Machine-learning estimates, not calculations

Sr(111) on TiSi(110) (FeB structure) / ML-r2SCAN+rVV10 (remark: this method has passed no lab check, and failed one on pairs that react) / work of separation 1.68 J m-2
P-3m1 Sb2Te(0001)/P-3m1 BaMg2P2(0001) interface / ML-r2SCAN+rVV10 (remark: this method failed a lab check: work of separation) / work of separation 0.58 J m-2
P6/mmm ThNi2(0001)/P4_132 Ta3Al2C(110) interface / ML-r2SCAN+rVV10 / work of separation 5.03 J m-2
Fm-3m Cu(110)/C2/m MgV2O6(10-1) interface / ML-r2SCAN+rVV10 (remark: this method failed a lab check: work of separation) / work of separation 1.1 J m-2